Machine-learning estimates, not calculations

β-BaO₂H₂ (001) on an orthorhombic La₃TaO₇ (110) substrate by ML-estimated r²SCAN+rVV10 → ideal work of separation 1.3 J/m²
cubic TaC (100) on a rhombohedral Sb (0001) substrate by ML-estimated r²SCAN+rVV10 → ideal work of separation 0.75 J/m²
cubic MgPd (111) on a cubic CoAl (100) substrate by ML-estimated r²SCAN+rVV10 → ideal work of separation 3.65 J/m²
β-Co (100) on an orthorhombic BaPd (010) substrate by ML-estimated r²SCAN+rVV10 → ideal work of separation 1.59 J/m²